Estimates, from a fitted model

compound | ML-estimated Young's modulus E [GPa]
CrRhNi | 251
Dy0.9Er0.1 | 61
Ti₀.₄Hf₀.₆C | 444
FeRhO₃ | 215
SrOsCrP₂ | 130
Gd₂Ni₉Mn₃As₇ | 145
Ti₄Sb₂Cr | 140
Cs6La2Cr3Br21 | 17.9
Nb₂SnP | 196
Ce₄Co₁.₈₄W₀.₁₆In₀.₉₈₆Ge₄ | 109
KTiClO₆ (P312) | 49.4
YbSn6 | 56
Nb0.5Mn2.5 | 202
C₂Ge₂Pr | 140
ErSb₁₂Pd₄ | 85
DyScMoC₃ | 268